Estimates for ideal, clean interfaces

{"formula": "P-3m1 SrZn2P2(0001) on P63mc InN(0001)A", "xc": "ML-predicted r2SCAN+rVV10", "work of separation [J m-2]": 1.8}
{"formula": "Fd-3m LaRh2(110) on R-3c Ga2O3(01-12)", "xc": "ML-predicted r2SCAN+rVV10", "remark": "this method failed a lab check: work of separation", "work of separation [J m-2]": 2.4}
{"formula": "Fd-3m HfMo2(110) on P63mc Ru7B3(11-20)", "xc": "ML-predicted r2SCAN+rVV10", "work of separation [J m-2]": 5.7}
{"formula": "cubic La(110)/BaZnF4(010)", "xc": "ML-predicted r2SCAN+rVV10", "remark": "this method failed a lab check: work of separation", "work of separation [J m-2]": 0.8}
{"formula": "Fd-3m Ti2C(111) on P63/mmc Pt2B(10-10)", "xc": "ML-predicted r2SCAN+rVV10", "work of separation [J m-2]": 5.7}
{"formula": "LaZn5(10-10)/ZnSe(100)", "xc": "ML-predicted r2SCAN+rVV10", "remark": "this method failed a lab check: work of separation", "work of separation [J m-2]": 1.6}
{"formula": "SrHg(100)/Ni3Sn4(20-1)", "xc": "ML-predicted r2SCAN+rVV10", "work of separation [J m-2]": 2}
{"formula": "CoSi(110)/monoclinic HfO2(11-1)", "xc": "ML-predicted r2SCAN+rVV10", "remark": "this method failed a lab check: work of separation", "work of separation [J m-2]": 1}
{"formula": "Ti5Se4(100)/Sr4P2O(001)", "xc": "ML-predicted r2SCAN+rVV10", "remark": "this method failed a lab check: work of separation", "work of separation [J m-2]": 0.6}
{"formula": "R-3m Bi(01-15) on Pnma YF3(101)", "xc": "ML-predicted r2SCAN+rVV10", "remark": "this method failed a lab check: work of separation", "work of separation [J m-2]": 0.2}
{"formula": "Pd2B(010)/TeO2(101)", "xc": "ML-predicted r2SCAN+rVV10", "remark": "this method failed a lab check: work of separation", "work of separation [J m-2]": 1.4}
{"formula": "PtSi(011)/Gd2BiO2(101)", "xc": "ML-predicted r2SCAN+rVV10", "work of separation [J m-2]": 1.5}